magnesium hafnate (310) surface (space group P4₃32, cubic) by ML-r²SCAN+rVV10 => surface energy 1.77 J/m²
CuAu(101) deposited on rock salt-type NaCl(110) by ML-r²SCAN+rVV10 with HSE06 band edges => electron barrier 3.01 eV
W₃Re gate on amorphous ZrO₂ by ML-r2SCAN (remark: a learned potential made the glass) => unrelaxed work of separation 3.20 J/m²
Ba2AsAl7 (space group P-4m2) by ML-r2SCAN => bulk modulus 54 GPa
P63/mmc RhTe(10-11) on Ia-3 Tm2O3(110) by ML-r²SCAN+rVV10 (remark: this method failed a lab check) => work of separation 0.96 J/m²
amorphous Mo₇₀Nb₃₀ by ML-r2SCAN (remark: a learned potential made the glass) => density 9.39 g/cm³
FrNaS (space group P4/nmm, tetragonal), missing Na atom by ML-HSE06 (remark: further charges may be stable) => transition level above valence band (0/-1) 0.60 eV
Sn(100) on BaWO4(101) (scheelite structure) by ML-r²SCAN+rVV10 with HSE06 band edges => electron barrier 2.75 eV
TiAl(101) deposited on spinel-type MgAl₂O₄(001) by ML-r²SCAN+rVV10 (remark: this method failed a lab check) => work of separation 0.85 J/m²
a-SiO₂/(Al,Sm)O_x/a-HfO₂ (Al:Sm = 75:25 in the interlayer) by ML-r2SCAN (remark: a learned potential made the glass; this method failed a lab check; the HfO2 is largely crystalline) => threshold shift -0.081 V
MgSe₀.₈₁₂₅S₀.₁₈₇₅–Mg₀.₁₈₇₅Cd₀.₈₁₂₅Se heterointerface, (001) orientation, at the in-plane lattice constant of In₀.₇₅Al₀.₂₅As by ML-HSE06 + SOC (remark: this method failed a lab check) => hole barrier from the first layer into the second -0.72 eV
TlSmTe₂ (space group R-3m, rhombohedral) by ML-r²SCAN+rVV10 => bulk modulus 35.2 GPa
orthorhombic CrB(021) on top of rhombohedral NaRhO₂(0001) by ML-r²SCAN+rVV10 with HSE06 band edges (remark: this method failed a lab check) => electron barrier 1.95 eV
Ni₂V₃O₈ (31-1) surface (space group C2/m, monoclinic) by ML-r2SCAN => ionization energy 5.33 eV
vanadium(V) oxide (space group Pnma, orthorhombic), Cr replacing vanadium by ML-r²SCAN+rVV10 with HSE06 band edges (remark: further charges may be stable) => transition level above valence band (+1/0) 1.69 eV
SrIn2As2 (space group P21/c), at 300 K by ML-r²SCAN+rVV10 => isotopically pure lattice thermal conductivity 2.11 W/(m K)